Task: estimate the ML-r²SCAN+rVV10 result for a cubic TiN(100)/cubic Mo3Al2C(100) junction (remark: this method failed a lab check).
Answer: work of separation W_sep 3.01 J m-2

Q: What does ML-r²SCAN+rVV10 give for a cubic Cu(100)/cubic ScS(100) junction (remark: this method failed a lab check)?
A: The work of separation W_sep is 1.60 J m-2.

Task: estimate the ML-r²SCAN+rVV10 result for a tetragonal CdZnTe2(100) [zincblende (110)]/cubic SrTiO3(110) junction, lattice match 2 (remark: this method failed a lab check).
Answer: work of separation W_sep 0.50 J m-2

Q: What does ML-r²SCAN+rVV10 give for a cubic BeSe(110)/rhombohedral MgAl2Se4(0001) junction (remark: this method failed a lab check)?
A: The work of separation W_sep is 0.20 J m-2.

Q: What does ML-r²SCAN+rVV10 give for a trigonal TiSe2(0001)/tetragonal MgGeP2(110) junction (remark: this method failed a lab check)?
A: The work of separation W_sep is 0.30 J m-2.

Q: What does ML-r²SCAN+rVV10 give for a cubic BaF2(110)/tetragonal CaGeN2(110) junction (remark: this method failed a lab check)?
A: The work of separation W_sep is 0.83 J m-2.

Q: What does ML-r²SCAN+rVV10 give for an orthorhombic YSi(010)/tetragonal PbTiO3(100) junction (remark: this method failed a lab check)?
A: The work of separation W_sep is 2.19 J m-2.

Task: estimate the ML-r²SCAN+rVV10 result for a cubic Ta3Al2C(100)/hexagonal GaN(10-10) junction (remark: this method failed a lab check).
Answer: work of separation W_sep 3.10 J m-2

Q: What does ML-r²SCAN+rVV10 give for a tetragonal CaO2(001)/cubic InP(100) junction (remark: this method failed a lab check)?
A: The work of separation W_sep is 1.28 J m-2.

Q: What does ML-r²SCAN+rVV10 give for a cubic Nb3Ge(110)/rhombohedral MgB9N(10-11) junction (remark: this method failed a lab check)?
A: The work of separation W_sep is 4.36 J m-2.

Task: estimate the ML-r²SCAN+rVV10 result for I4/mmm Sr2TiO4(001) on Fd-3m Si(110), fit 4 (remark: this method failed a lab check).
Answer: work of separation W_sep 1.19 J m-2

Q: What does ML-r²SCAN+rVV10 give for F-43m NiMnSb(100) on P6/mmm TaSi2(10-11), fit 3 (remark: this method failed a lab check)?
A: The work of separation W_sep is 3.32 J m-2.

Q: What does ML-r²SCAN+rVV10 give for a tetragonal NbP(001)/tetragonal Cu2CdSiTe4(110) junction (remark: this method failed a lab check)?
A: The work of separation W_sep is 2.42 J m-2.

Task: estimate the ML-r²SCAN+rVV10 result for P2/c ScTaO4(110) on Fm-3m YSb(100) (remark: this method failed a lab check).
Answer: work of separation W_sep 0.84 J m-2

Task: estimate the ML-r²SCAN+rVV10 result for a tetragonal Mo5Ge3(110)/tetragonal ZnF2(100) junction (remark: this method failed a lab check).
Answer: work of separation W_sep 1.17 J m-2

Task: estimate the ML-r²SCAN+rVV10 result for a tetragonal MgF2(110)/cubic TlBr(110) junction (remark: this method failed a lab check).
Answer: work of separation W_sep 0.41 J m-2